# Machine-learning estimates for materials that may not exist

When hexagonal Zr<sub>6</sub>TiSb<sub>2</sub> (P-62m, No. 189) is calculated with ML-r2SCAN, the plasma frequency is 1.6 eV. When monoclinic ScCu<sub>7</sub>Bi<sub>2</sub>O<sub>10</sub> (P2/c, No. 13) is calculated with ML-r2SCAN, the plasma frequency is 1.1 eV. We ran ML-r2SCAN on orthorhombic HfCoIrPd (Pmmm, No. 47) and found that its plasma frequency is 4.2 eV. We ran ML-r2SCAN on monoclinic ZrNbO<sub>4</sub> (P2<sub>1</sub>/c, No. 14) and found that its plasma frequency is 1.5 eV. When tetragonal BiAg<sub>3</sub>Hf<sub>4</sub> (P4/mmm, No. 123) is calculated with ML-r2SCAN, the plasma frequency is 3.9 eV. We ran ML-r²SCAN+rVV10 on monoclinic Ba<sub>8</sub>PtZn<sub>2</sub> (C2/m, No. 12) and found that its plasma frequency is 1.6 eV. We ran ML-r2SCAN on rhombohedral BaMg<sub>2</sub>Ga<sub>4</sub>Cr (R-3m, No. 166) and found that its plasma frequency is 3.6 eV. When cubic LaPt<sub>3</sub> (Pm-3m, No. 221) is calculated with ML-r2SCAN, the plasma frequency is 4.9 eV.